Neural-network predictions for real and hypothetical materials.

## Rb2WS4 (rubidium tetrathiotungstate) (No. 62), (010)-oriented surface, from the bulk band edges
ML-r2SCAN+rVV10 results
ionization potential: 5.89 eV

## Ca2Ni3Si5 (No. 72), neutral nickel monovacancy, at the Ni-rich extreme
ML-r2SCAN meta-GGA results
E_form: 1.90 eV

## Bi8Ga16MoS31 (No. 1)
ML-HSE06 hybrid DFT results
clamped-ion dielectric permittivity ε(∞): 6.75

## Sr2NiAgGa4 (No. 38)
ML-r2SCAN meta-GGA results
estimated energy band gap: 0.00 eV